Neural-network predictions (not simulated directly):

| Formula | Space group | Case | Functional | Lattice thermal conductivity κl in the absence of isotopic disorder [W m⁻¹ K⁻¹] |
|---|---|---|---|---|
| LuSc15O24 | C2, No. 5 | at 300 K | ML-r2SCAN | 10.7 |